# A fitted model's guesses for possibly hypothetical materials (not first-principles results)

ML-r²SCAN predicts that CaAuZn10 (Pmmm) has an ω_p of 5.81 eV.

ML-r²SCAN gives Ba6Cu2Al (Amm2) an ω_p of 1.57 eV.

ML-r²SCAN gives Au2Fe (Pnma) an ω_p of 4.83 eV.

ML-r²SCAN gives Ba4InNaO (Cmcm) an ω_p of 1.62 eV.